ML estimates for materials that may not exist.

With ML-r²SCAN, we obtain for arsenic in iridium at 750 K a free energy of segregation to grain boundaries of -1.10 eV.

Calculations on the (10-10) facet of Ta2CuGa3 [P63/mmc, hexagonal] with ML-r²SCAN yield a work function of 4.46 eV.